Estimated by a model fitted to DFT

Crystal; Method; Remark; Work of separation [J/m²]
P63/mcm Zr5Si3(0001) on P63/m Si3N4(0001); ML-r2SCAN+rVV10; this method failed a lab check: work of separation; 4
BaSb2O6(11-20) [P-31m]/ZnF2(101) [P4_2/mnm] junction; ML-r2SCAN+rVV10; -; 1.2
Mg2Sn(111) [Fm-3m]/Bi2Te2Se(0001) [R-3m] junction; ML-r2SCAN+rVV10; -; 0.4
Zr3O(10-11) [R-3c]/Pd3Sn(100) [Pm-3m] junction; ML-r2SCAN+rVV10; -; 4.1
MgB2(10-11) [P6/mmm]/InAs(111)A [F-43m] junction; ML-r2SCAN+rVV10; this method failed a lab check: work of separation; 1
Fm-3m Au(100) on Pnma CuSbS2(001); ML-r2SCAN+rVV10; this method failed a lab check: work of separation; 1.2
TiIr3(111) [Pm-3m]/Ta3AlC2(0001) [P6_3/mmc] junction; ML-r2SCAN+rVV10; -; 5.9
ScN(100) [Fm-3m]/AgI(100) [F-43m] junction; ML-r2SCAN+rVV10; -; 0.6
LaB6(111) [Pm-3m]/Cu2O(111) [Pn-3m] junction; ML-r2SCAN+rVV10; this method failed a lab check: work of separation; 2
TiRe(110) [Pm-3m]/Tm(0001) [P6_3/mmc] junction; ML-r2SCAN+rVV10; -; 3.7
Ca3BiN(100) [Pm-3m]/VFeSb(110) [F-43m] junction; ML-r2SCAN+rVV10; -; 1.6
Au(100) [Fm-3m]/InPS4(100) [I-4] junction; ML-r2SCAN+rVV10; this method failed a lab check: work of separation; 0.9
PrMg(100) [Pm-3m]/MnO2(100) [P4_2/mnm] junction; ML-r2SCAN+rVV10; this method failed a lab check: work of separation; 4.5
AcH2(110) [Fm-3m]/Nb4O5(100) [P4_2/nmc] junction; ML-r2SCAN+rVV10; -; 1.8
YB2(11-20) [P6/mmm]/GeTe(100) [Fm-3m] junction; ML-r2SCAN+rVV10; this method failed a lab check: work of separation; 2.1
Pd4Se(100) [P-42_1c]/CaGeN2(001) [I-42d] junction; ML-r2SCAN+rVV10; this method failed a lab check: work of separation; 2.6
K3P(10-10) [P6_3/mmc]/Ge(110) [Fd-3m] junction; ML-r2SCAN+rVV10; -; 0.9
NbRh3(100) [Pm-3m]/In(001) [I4/mmm] junction; ML-r2SCAN+rVV10; -; 3.1
F-43m TmNiSb(110) on P-3m1 PtS2(0001); ML-r2SCAN+rVV10; -; 1.4
AlN(0001)B [P6_3mc]/CrCl3(0001) [R-3] junction; ML-r2SCAN+rVV10; -; 0.5
Sr(001)–Ti2N(101) (anti-rutile type) interface; ML-r2SCAN+rVV10; this method has passed no lab check, and failed one on pairs that react; 1.4
Sr2Nb2O7(010) [Cmc2_1]/Rb2PtCl6(110) [Fm-3m] junction; ML-r2SCAN+rVV10; -; 0.2
I4/mcm AgAuF4(110) on F-43m GaP(110); ML-r2SCAN+rVV10; -; 1.5
ScSb(100) [Fm-3m]/As2S3(010) [P2_1/c] junction; ML-r2SCAN+rVV10; this method failed a lab check: work of separation; 0.3